At the ML-r2SCAN meta-GGA level, a HfCuH(001) slab (space group Pnma, no. 62) shows a work function of 4.19 eV.